Estimates from a network trained on simulations for real and hypothetical materials.

| Formula | Symmetry | System | Method | Remark | Result |
|---|---|---|---|---|---|
| Fm-3m ThP(100) on P42/ncm AuBr(001) | - | - | ML-r2SCAN+rVV10 with HSE06 band edges | this method failed a lab check | φBn 0.96 eV |
| amorphous Sb22Y26Se52 | - | - | ML-r²SCAN | a learned potential made the glass | low-frequency dielectric constant 25.0 |
| amorphous Ge–Sb–Se (30 at.% Ge, 7 at.% Sb and 63 at.% Se) | - | - | ML-r2SCAN+D3 | a learned potential made the glass | predicted band gap excluding tail states 1.65 eV |
| monoclinic NiW₂O₆ | No. 14 | (011) slab | ML-r²SCAN | - | surface energy σ 1.04 J m-2 |
| a-HfO₂ with an OsCa overlayer | - | - | ML-r²SCAN | a learned potential made the glass | unrelaxed work of separation 2.63 J m-2 |
| HfNi2Ga on 4H-SiC(0001) | - | - | ML-r²SCAN | - | areal energy density of the interface 1.48 J m-2 |
| monoclinic La₂NiInO₆ | No. 14 | - | ML-r2SCAN+rVV10 | - | K0 164 GPa |
| cubic PbB₂O₄ | No. 217 | - | ML-r2SCAN+U | - | average linear thermal expansion coefficient at 300 K 6.9 ppm/°C |
| monolayer ZrSe₃ supported on HfN (100) | - | - | ML-r2SCAN+rVV10 | - | unrelaxed work of separation W_sep 2.81 J m-2 |
| trigonal GdAlTeO₆ | No. 163 | (0001) slab | ML-r²SCAN | - | valence band maximum below the vacuum level 5.35 eV |
| amorphous Ge–Si–Se (27 at.% Ge, 6 at.% Si and 67 at.% Se) | - | - | ML-r2SCAN+rVV10 | a learned potential made the glass | material density 3.96 g/cc |
| F4̄3m CdSe (100)/Pnma Sr₂Si (001) heterointerface | - | - | ML-r2SCAN+rVV10 with HSE06 band edges | - | band offset VBM(CdSe) − VBM(Sr₂Si) -1.39 eV |
| amorphous ZnSiAlOx (Zn:Si:Al = 44:33:23) | - | - | ML-r2SCAN+rVV10 | a learned potential made the glass | energy of formation -2.51 eV/atom |
| rhombohedral FrMg₂FeSi₂F₁₈ | No. 166 | - | ML-r²SCAN | - | formation enthalpy -3.13 eV/atom |
| amorphous HfTaLuSiOx (Hf:Ta:Lu:Si = 77:9:8:6) | - | - | ML-r2SCAN+rVV10 | a learned potential made the glass | elastic modulus 138 GPa |
| triclinic C₂₆H₃₁NO₄ | No. 1 | - | ML-r2SCAN+rVV10 | - | mh 14.5 m₀ |
| amorphous SiO2/HfO2 with an oxide layer of 75% Tl and 25% Pr | - | - | ML-r²SCAN | a learned potential made the glass; this method failed a lab check; the HfO2 is largely crystalline | ΔVT -1.046 V |
| amorphous SiO2/HfO2 with an oxide layer of 75% Y and 25% Mo | - | - | ML-r²SCAN | a learned potential made the glass; this method failed a lab check; the HfO2 is largely crystalline | ΔVT -0.318 V |
| monoclinic MgGaO(PO₄) | No. 15 | (111̄) slab | ML-r2SCAN+U | - | valence band maximum below the vacuum level 7.51 eV |
| Ce (001)/CoSi (001) | - | - | ML-r2SCAN+rVV10 | this method failed a lab check | W_sep 3.39 J m-2 |
| cubic BaNa₂SnS₄ | No. 216 | - | ML-r²SCAN | without LO-TO splitting | highest optical phonon frequency at Γ 342 cm^-1 |
| amorphous SiBKOx (Si:B:K = 69:23:8) | - | - | ML-r²SCAN | a learned potential made the glass | low-frequency dielectric constant 4.24 |
| tetragonal Na₂MgO₄ | No. 88 | - | ML-r²SCAN | - | average electron effective mass 1.13 m₀ |
| Cs2Th(BO3)2 | R-3m | C on O's site | ML-r2SCAN with HSE06 band edges | further charges may be stable | acceptor ionization energy (-1/0) 3.31 eV |
| cubic SrO | No. 225 | strontium-site vacancy, in the growth environment that most promotes this defect | ML-r2SCAN with HSE06 band edges | further charges may be stable | ΔHf (EF = E_VBM + Eg/2) 0.67 eV |
| orthorhombic Pd₅Rh₃ | No. 59 | - | ML-r2SCAN+rVV10 | - | formation enthalpy 0.06 eV/atom |
| rhombohedral LiSrB₉O₁₅ | No. 161 | - | ML-r²SCAN | - | mh 15.4 m₀ |
| hexagonal La₂Pd₁₂Bi₇ | No. 174 | (101̄0) slab | ML-RPBE | - | E_ads(H) from RPBE -0.27 eV |
| CsBeTaSe4 | I-4m2 | - | ML-r²SCAN | - | formation enthalpy -1.07 eV/atom |
| C2/m In₂Ge₂O₇ (010) deposited on R3̄m RbHoSe₂ (0001) | - | - | ML-r2SCAN+rVV10 | this method failed a lab check | W_sep 0.79 J m-2 |
| rhombohedral Ca₃Co₂O₆ | No. 167 | (011̄2) slab | ML-r²SCAN | - | surface energy σ 1.20 J m-2 |
| amorphous ZnSnAlOx (Zn:Sn:Al = 59:24:17) | - | - | ML-r2SCAN+rVV10 | a learned potential made the glass | elastic modulus 112 GPa |